crystalline Hf3YC4/amorphous HfO2 interface by ML-r²SCAN (remark: a learned potential made the glass) => unrelaxed work of separation 3.58 J/m2
IrRh/amorphous ZrO2 interface by ML-r²SCAN (remark: a learned potential made the glass) => unrelaxed work of separation 1.81 J/m2
Fe3Cd on amorphous Al2O3 with 4.5 O/nm² between them by ML-r²SCAN (remark: a learned potential made the glass) => unrelaxed work of separation 1.96 J/m2
Sb3W/amorphous HfO2 interface by ML-r²SCAN (remark: a learned potential made the glass) => unrelaxed work of separation 0.27 J/m2
Al3Zr/amorphous SiO2 interface by ML-r²SCAN (remark: a learned potential made the glass) => unrelaxed work of separation 0.79 J/m2
Zr3Tl/amorphous SiO2 interface by ML-r²SCAN (remark: a learned potential made the glass) => unrelaxed work of separation 1.21 J/m2
Y3Al/amorphous Al2O3 interface by ML-r²SCAN (remark: a learned potential made the glass) => unrelaxed work of separation 3.65 J/m2
crystalline Ta3RhN4/amorphous HfO2 interface by ML-r²SCAN (remark: a learned potential made the glass) => unrelaxed work of separation 1.43 J/m2
Pt3Re/amorphous HfO2 interface, interfacial oxygen 4.5 nm⁻² by ML-r²SCAN (remark: a learned potential made the glass) => unrelaxed work of separation 2.50 J/m2
Mo3Y/amorphous ZrO2 interface by ML-r²SCAN (remark: a learned potential made the glass) => unrelaxed work of separation 3.57 J/m2
AuAl on amorphous HfO2 by ML-r²SCAN (remark: a learned potential made the glass) => unrelaxed work of separation 2.06 J/m2
V3Zr/amorphous SiO2 interface by ML-r²SCAN (remark: a learned potential made the glass) => unrelaxed work of separation 2.73 J/m2
TaSi/amorphous Al2O3 interface by ML-r²SCAN (remark: a learned potential made the glass) => unrelaxed work of separation 1.37 J/m2
RuIr/amorphous Al2O3 interface by ML-r²SCAN (remark: a learned potential made the glass) => unrelaxed work of separation 1.62 J/m2
Ag3La on amorphous SiO2 by ML-r²SCAN (remark: a learned potential made the glass) => unrelaxed work of separation 1.49 J/m2
Ga3Cr/amorphous HfO2 interface by ML-r²SCAN (remark: a learned potential made the glass) => unrelaxed work of separation 0.85 J/m2
crystalline HfMg/amorphous HfO2 interface by ML-r²SCAN (remark: a learned potential made the glass) => unrelaxed work of separation 3.22 J/m2
crystalline Al3Ag on amorphous HfO2 with 7 O/nm² between them by ML-r²SCAN (remark: a learned potential made the glass) => unrelaxed work of separation 3.58 J/m2
crystalline Ti3MoN4/amorphous HfO2 interface, interfacial oxygen 4.5 nm⁻² by ML-r²SCAN (remark: a learned potential made the glass) => unrelaxed work of separation 4.44 J/m2
Ti3Tc/amorphous HfO2 interface, interfacial oxygen 2 nm⁻² by ML-r²SCAN (remark: a learned potential made the glass) => unrelaxed work of separation 3.86 J/m2
AlW/amorphous ZrO2 interface by ML-r²SCAN (remark: a learned potential made the glass) => unrelaxed work of separation 2.31 J/m2
Re3Sr/amorphous Al2O3 interface by ML-r²SCAN (remark: a learned potential made the glass) => unrelaxed work of separation 1.95 J/m2
crystalline Zr3TiN4/amorphous HfO2 interface by ML-r²SCAN (remark: a learned potential made the glass) => unrelaxed work of separation 2.15 J/m2
BaZr/amorphous HfSiO4 interface by ML-r²SCAN (remark: a learned potential made the glass) => unrelaxed work of separation 2.39 J/m2
crystalline Ag3Ti on amorphous HfO2 by ML-r²SCAN (remark: a learned potential made the glass) => unrelaxed work of separation 2.25 J/m2
crystalline Hf3Zr/amorphous Al2O3 interface by ML-r²SCAN (remark: a learned potential made the glass) => unrelaxed work of separation 4.04 J/m2
crystalline IrW/amorphous ZrO2 interface by ML-r²SCAN (remark: a learned potential made the glass) => unrelaxed work of separation 3.13 J/m2
crystalline W3Pt on amorphous Al2O3 with 7 O/nm² between them by ML-r²SCAN (remark: a learned potential made the glass) => unrelaxed work of separation 1.64 J/m2
crystalline Ti3ScN4 on amorphous Al2O3 by ML-r²SCAN (remark: a learned potential made the glass) => unrelaxed work of separation 1.25 J/m2
crystalline Nb3TaN4 on amorphous HfO2 with 4.5 O/nm² between them by ML-r²SCAN (remark: a learned potential made the glass) => unrelaxed work of separation 4.51 J/m2
MnIr/amorphous Al2O3 interface by ML-r²SCAN (remark: a learned potential made the glass) => unrelaxed work of separation 1.80 J/m2
crystalline CuTc/amorphous ZrO2 interface by ML-r²SCAN (remark: a learned potential made the glass) => unrelaxed work of separation 1.85 J/m2